Output of a DFT surrogate for real and hypothetical materials:

[ML-r2SCAN+rVV10] ZnMgRb₄Ge₂Te₈ (P3m1): electron DOS effective mass = 0.4 m₀
[ML-r2SCAN+rVV10] HfSe₂O₈ (C2/m): electron DOS effective mass = 0.8 m₀
[ML-r2SCAN+rVV10] C₄H₆HgN₈ (Pm): electron DOS effective mass = 2.5 m₀
[ML-r²SCAN] KTeO₃Br (Cmcm): electron DOS effective mass = 0.7 m₀
[ML-r²SCAN] V8S7 (Pm): electron DOS effective mass = 5 m₀
[ML-r²SCAN] TiZnLiF₇ (R3): electron DOS effective mass = 30 m₀
[ML-r2SCAN+rVV10] U₂KS₆ (R32): electron DOS effective mass = 12 m₀
[ML-r2SCAN+rVV10] Rb2Sn(O2)Cl4 (Cm): electron DOS effective mass = 1.2 m₀
[ML-r2SCAN+rVV10] Cs2NaAs (P63/mmc): electron DOS effective mass = 0.17 m₀
[ML-r²SCAN] Na₃HF₂ (Pmmn): electron DOS effective mass = 0.8 m₀
[ML-HSE06+SOC] PdSiS4 (C2/m): electron DOS effective mass = 1.5 m₀
[ML-r²SCAN] AlScSr₃Si₃O₁₂ (P1̄): electron DOS effective mass = 0.8 m₀
[ML-r²SCAN] Fe₄As₆ON₁₂ (I4̄3m): electron DOS effective mass = 1.5 m₀
[ML-r2SCAN+rVV10] Hg₂Zn₃MnMg₄Se₁₀ (C2): electron DOS effective mass = 0.16 m₀
[ML-r2SCAN+rVV10] KLuSnS4 (P21): electron DOS effective mass = 1.1 m₀
[ML-r2SCAN+rVV10] C₇H₄CoO₂S (C2/c): electron DOS effective mass = 8 m₀